Estimated by a model fitted to DFT

Task: estimate the surrogate HSE06 result for Sc at a site normally held by Al and one Re atom in place of a host Al atom side by side in wurtzite AlN (space group P63mc).
Answer: binding energy (positive if they attract) (Re_Al(+3) + Sc_Al(0) → Re_Al–Sc_Al(+3)) -0.07 eV

Q: What does ML-estimated DFT-HSE06 give for C-site vanadium neighboring C-site K in 3C-silicon carbide (space group F-43m, No. 216)?
A: The binding energy Eb for EF at the CBM (energy cost of separating the pair) is 1.12 eV.

Task: estimate the surrogate HSE06 result for the Mo_Al-Si_Al complex in α-Al2O3.
Answer: binding energy of the neutral pair 2.06 eV

Task: estimate the ML-HSE06 result for C on Ga's site next to interstitial Na in α-GaN.
Answer: complex binding energy for total charge 0 0.99 eV

Q: What does estimated HSE06 give for Ti replacing a Hf atom next to an extra, interstitial Cr atom in monoclinic HfO2 (space group P21/c)?
A: The binding energy with pair and constituents neutral is 0.95 eV.

Q: What does ML-HSE06 give for Sr on C's site next to interstitial Cr in diamond?
A: The energy released by the reaction Sr_C(0) + Cr_i(+1) → Sr_C–Cr_i(+1) is 4.64 eV.

Q: What does surrogate HSE06 give for the P_Si-Na_i complex in α-quartz SiO2?
A: The binding energy, neutral complex from neutral partners is 3.72 eV.

Q: What does surrogate HSE06 give for an extra Mn atom between lattice sites and a vacancy on the O sublattice on neighbouring sites in wurtzite ZnO (space group P63mc)?
A: The binding energy in the neutral charge state is 0.62 eV.

Task: estimate the estimated HSE06 result for the Al-on-Zr substitution adjacent to the W_Zr substitutional defect in monoclinic ZrO2 (space group P21/c).
Answer: reaction energy gain for Al_Zr(-1) + W_Zr(+2) → Al_Zr–W_Zr(+1) 0.74 eV

Task: estimate the ML-predicted HSE06 result for a complex of an aluminum atom occupying a hafnium site and strontium at a hafnium site in Hf0.5Zr0.5O2 in hafnia's polar orthorhombic form, with Hf and Zr in alternate (001) planes.
Answer: binding energy of the -3 complex 0.09 eV

Task: estimate the ML-estimated HSE06 result for the nearest-neighbour configuration of F at a site normally held by O and As at a site normally held by O in β-Ga2O3.
Answer: Fermi-level-dependent binding energy at the host's own trapped hole's level -1.21 eV

Task: estimate the ML-HSE06 result for a complex of Sc on the B site and Zr in place of one B atom in BN (space group F-43m).
Answer: reaction energy gain for Sc_B(0) + Zr_B(0) → Sc_B–Zr_B(0) 0.57 eV

Q: What does ML-estimated HSE06 give for a scandium atom occupying an indium site paired with scandium substituting for indium in c-In2O3?
A: The pair binding energy at total charge 0 is 0.04 eV.